formula  space group  case  theory  remark  result
Ti₁₅.₆Al₁₂.₈Si₇.₁O₆₄.₅ glass  -  -  ML-HSE06  a learned potential made the glass  predicted band gap Eg including band-tail states 4.24 eV
Zn₂₁.₆₆Ta₁₁.₉₉Hf₄.₂₆Al₀.₇₇O₆₁.₃₂ glass  -  -  ML-r²SCAN+rVV10  a learned potential made the glass  energy of formation ΔEf -2.50 eV per atom
tetragonal Sc₈GaS₄  I4/m, no. 87  (310) slab  ML-r²SCAN+D4  -  vacuum work function 3.28 eV
rhombohedral Sc₃HfPt₄  R3̄m, no. 166  -  ML-r2SCAN  -  formation enthalpy -1.23 eV per atom